crystal; method; remark; barrier height ΦBn [eV]
P6/mmm LaZn5(0001) on I-42d ZnSnSb2(100); ML-r2SCAN+rVV10 with HSE06 band edges; this method failed a lab check; 0.35
Au(111) contact on AlAs(110); ML-r2SCAN+rVV10 with HSE06 band edges; this method failed a lab check; 1.00
HfN(100) contact on Bi₂GeTe₄(0001); ML-r2SCAN+rVV10 with HSE06 band edges; this method failed a lab check; -0.65
Ni₃Sn₄(001) contact on cubic C(100); ML-r2SCAN+rVV10 with HSE06 band edges; this method failed a lab check; 4.47
WP₂(111) contact on Cu₃AsS₄(010); ML-r2SCAN+rVV10 with HSE06 band edges; this method failed a lab check; 0.44
P63/mmc C(0001) on I4/mmm BaO2(001); ML-r2SCAN+rVV10 with HSE06 band edges; this method failed a lab check; 2.56
HfRu(110) contact on cubic CuI(110); ML-r2SCAN+rVV10 with HSE06 band edges; this method failed a lab check; 1.14
TiAl₃(101) contact on La₂O₂S(0001); ML-r2SCAN+rVV10 with HSE06 band edges; this method failed a lab check; 0.75
Pnma Ni2Si(100) on Amm2 BaTiO3(010); ML-r2SCAN+rVV10 with HSE06 band edges; this method failed a lab check; 0.17
Nb(110) contact on AgAlTe₂(110); ML-r2SCAN+rVV10 with HSE06 band edges; this method failed a lab check; 0.70
TiRe(110) contact on InGa₃N₄(010) [wurtzite (11-20)]; ML-r2SCAN+rVV10 with HSE06 band edges; this method failed a lab check; 0.14
Pm-3m Ba3SnO(111) on P-31m InSiTe3(0001); ML-r2SCAN+rVV10 with HSE06 band edges; this method failed a lab check; 0.05
Sc₅Ge₃(0001) contact on ZnV₂O₆(201); ML-r2SCAN+rVV10 with HSE06 band edges; this method failed a lab check; 0.49
PrH₂(111) contact on cubic ZnS(110); ML-r2SCAN+rVV10 with HSE06 band edges; "this method failed a lab check; 4f levels left out"; 0.92
Nb₃B₄(001) contact on SrSb₂O₆(101̄1); ML-r2SCAN+rVV10 with HSE06 band edges; this method failed a lab check; 0.36
P6/mmm YCo5(0001) on P-43m Cu3TaSe4(110); ML-r2SCAN+rVV10 with HSE06 band edges; this method failed a lab check; 0.91
RuAl(111) contact on SrZn₂As₂(0001); ML-r2SCAN+rVV10 with HSE06 band edges; this method failed a lab check; 0.46
Pm-3m ScPt3(100) on P-1 HfZrO4(001) [baddeleyite (001)]; ML-r2SCAN+rVV10 with HSE06 band edges; this method failed a lab check; 1.54
I4/mmm Y2BiO2(001) on Cmcm BaCu4S3(021); ML-r2SCAN+rVV10 with HSE06 band edges; this method failed a lab check; -0.09
P63/mmc AuSn(0001) on Pna21 MgSiN2(010); ML-r2SCAN+rVV10 with HSE06 band edges; this method failed a lab check; 3.02
Cu₂SnTe₃(010) contact on GaGeTe(0001); ML-r2SCAN+rVV10 with HSE06 band edges; this method failed a lab check; 0.64
TbMg(111) contact on HgF₂(110); ML-r2SCAN+rVV10 with HSE06 band edges; "this method failed a lab check; 4f levels left out"; -0.28
PtSi(101) contact on InF₃(0001); ML-r2SCAN+rVV10 with HSE06 band edges; this method failed a lab check; 1.21
YB₂(101̄1) contact on polar orthorhombic ZrO₂(100); ML-r2SCAN+rVV10 with HSE06 band edges; this method failed a lab check; 1.17
Sb(0001) contact on BaB₂O₄(112̄0); ML-r2SCAN+rVV10 with HSE06 band edges; this method failed a lab check; 3.21
RuAl(100) contact on KErS₂(0001); ML-r2SCAN+rVV10 with HSE06 band edges; "this method failed a lab check; 4f levels left out"; 2.79
W₂C(010) contact on t-HfO₂(001); ML-r2SCAN+rVV10 with HSE06 band edges; this method failed a lab check; 1.94
ThSe(100) contact on BP(110); ML-r2SCAN+rVV10 with HSE06 band edges; this method failed a lab check; 1.36
Fm-3m CoSi2(111) on Fd-3m ZnAl2O4(110); ML-r2SCAN+rVV10 with HSE06 band edges; this method failed a lab check; 2.13
HgIn(011̄2) contact on trigonal GeO₂(101̄1); ML-r2SCAN+rVV10 with HSE06 band edges; this method failed a lab check; 1.22
NiSi₂(110) contact on LaCuOSe(102); ML-r2SCAN+rVV10 with HSE06 band edges; this method failed a lab check; 1.79
Pt₅Se₄(001) contact on Sc₂S₃(001); ML-r2SCAN+rVV10 with HSE06 band edges; this method failed a lab check; 0.72